- TaTl2F7 (space group C2/c): ML-r2SCAN shifted to the HSE06 gap onset of direct absorption at 1 per μm 5.77 eV
- amorphous Zn34Al24Sn23In19 oxide: ML-r2SCAN with HSE06's shift (remark: a learned potential made the glass; this method failed a lab check) refractive index at 633 nm 1.966
- ScTi3Al4Pd8Au12 (space group P42/mnm): ML-r2SCAN elastic constant (C12) 140 GPa
- CaFe3O(VO4)3 (space group P21/m), neutral V vacancy, V-rich: ML-r2SCAN+U unrelaxed formation energy 16.2 eV
- BaHBr (space group P4/nmm): ML-r2SCAN shifted to the HSE06 gap estimated onset above band gap 0.827 eV
- AuIrSc2 (space group P4/mmm): ML-r2SCAN interband ε2 (2 eV) 8.3
- Ga4TlBr5 (space group P-6m2): ML-r2SCAN+rVV10 hole mass (in the ab plane) 0.79 m_e
- In3AsTe2 (space group P-3m1): ML-r2SCAN+rVV10 mean interband ε2 from 800 to 2500 nm 8.0
- Sr3RaSb2S (space group Immm): ML-r2SCAN with spin–orbit coupling valence spin splitting coefficient α 0.0000 eV Å
- LiCdCl3 (space group Pnma): ML-r2SCAN+rVV10 Debye temperature of the mean phonon frequency 313 K
- Al4Ga2PtDy (space group P4/mmm): ML-r2SCAN mean interband ε2 from 800 to 2500 nm 33.0
- Cu4Ga6BaSi2C3 (space group P4/mmm): ML-r2SCAN elastic constant (C11) 217 GPa